* WC-type MoP(10-11)/rhombohedral InSe(0001) stack: ML-r2SCAN+rVV10 with HSE06 band edges (remark: this method failed a lab check) n-type Schottky barrier 0.26 eV
* 6H-SiC(0001)–Ti2Cu3 interface: ML-r2SCAN with HSE06 band edges (remark: this method failed a lab check) n-type Schottky barrier 0.95 eV